These calculated values have been blurred a little, so none is exact

* SiC (P63mc), Ar atom at an interstitial site [0], 4H: approximate r2SCAN (remark: At the highest saddle the closed shell isn't the lowest electronic state) migration barrier (within the (0 0 1) plane) 1.25 eV
* WC-type TaN, O on N moving with a neighbouring V_N: approximate r2SCAN hopping barrier for long-range diffusion (within the (0 0 1) plane) 3.93 eV
* GeO2, C_O-V_O pair in the -2 charge state, α-quartz: approximate r2SCAN long-range migration barrier (along [0 0 1]) 2.76 eV
* wurtzite GaN, In in interstitial configuration with charge +1: approximate r2SCAN (remark: In r2SCAN a form with the displaced host atom further from the guest, or the host further rearranged, lies up to 0.2 eV below the lowest compact form) diffusion barrier (within the (0 0 1) plane) 1.32 eV
* zinc-blende AlAs, Fe_Al + V_Al complex in the -3 charge state, unpaired electrons: 5: approximate HSE06 migration barrier (in all three dimensions) 1.72 eV
* Al2O3 (R-3c), fluorine migration by the interstitial mechanism, corundum, charge -1: approximate r2SCAN long-range migration barrier (in all three dimensions) 2.1 eV
* monoclinic HfO2, -4 state of Si substituting Hf and migrating via a Hf vacancy: approximate HSE06 activation energy for migration (along [1 -1 -1]) 5.37 eV
* ZnS, Ni interstitial in charge state +1, zinc-blende, unpaired electrons: 1: approximate r2SCAN (remark: The lowest form's or the saddle's largest moves, in the smaller cell and then in HSE06, add up to over 0.8 Å, so HSE06's value is less sure) migration enthalpy (in all three dimensions) 0.25 eV
* α-quartz SiO2, B(i) carrying total charge -1: approximate r2SCAN (remark: The r2SCAN search in the smaller supercell gave a path whose top lies 0.4 eV above this path's highest saddle in that same cell) activation energy for migration (in all three dimensions) 2.75 eV
* InP, Al interstitial, q = +1, zinc-blende: approximate r2SCAN migration barrier (in all three dimensions) 0.58 eV
* GaSb (F-43m), migration of interstitial Br, zinc-blende, charge +1: approximate HSE06 (remark: The final single points moved r2SCAN's barrier by -0.14 eV, so it depends on the k-points, or on which electronic state a run finds) migration enthalpy (in all three dimensions) 1.14 eV
* Ag (Fm-3m), substitutional Zn on the Ag sublattice diffusing with a Ag vacancy, fcc: approximate r2SCAN diffusion barrier (in all three dimensions) 0.35 eV
* hexagonal La2O3, Be interstitial with charge +2: approximate r2SCAN (remark: The lowest form's or the saddle's largest moves, in the smaller cell and then in HSE06, add up to over 0.8 Å, so HSE06's value is less sure) energy barrier for diffusion (excluding formation) (within the (0 0 1) plane) 0.69 eV
* GaAs (F-43m), interstitial Be with charge +2, zinc-blende: approximate HSE06 long-range migration barrier (in all three dimensions) 0.54 eV
* TiO2 (I41/amd), Au in interstitial configuration in charge state +1, anatase: approximate r2SCAN migration barrier (in all three dimensions) 1.32 eV
* LiTaO3 (R3c), N migration by the interstitial mechanism, rhombohedral, charge +3: approximate r2SCAN activation energy for migration (within the (0 0 1) plane) 0.78 eV